Q: What does ML-r2SCAN give for an InP<sub>3</sub> contact on ZnS (110)?
A: The specific interface energy γ<sub>i</sub> is 0.86 J m-2.